Output of a DFT surrogate for real and hypothetical materials (not first-principles results).

Task: estimate the ML-DFT (r2SCAN) result for GaRbSi3O8 (space group P-1) (temperature: 300).
Answer: mean κ$_{lat}$ at 300 K with no phonon–isotope scattering (r2SCAN phonon BTE) 1.62 W/(m·K)

Q: What does ML-r2SCAN+rVV10 give for Ba$_{2}$Zn$_{2}$SbC$_{4}$N$_{7}$ (space group P$\bar{1}$) (300 K)?
A: The k$_{L}$ (no isotope scattering) is 1.32 W/(m·K).